## AgNb0.25Ta0.75O3/KSb0.75Nb0.25O3 heterostructure, pseudomorphic on SrTiO3(001)
an ML model of a dielectric-dependent hybrid + spin-orbit coupling results
remark: this method failed a lab check
valence band discontinuity ΔE_v (positive if higher in AgTa0.75Nb0.25O3): 1.21 eV

## β-Al0.25In0.25Ga1.5O3/β-AlGa0.75In0.25O3 heterostructure, pseudomorphic on β-In0.25Ga1.75O3(010)
an ML model of a dielectric-dependent hybrid + spin-orbit coupling results
remark: this method failed a lab check
valence band discontinuity ΔE_v (positive if higher in β-Al0.25In0.25Ga1.5O3): 0.09 eV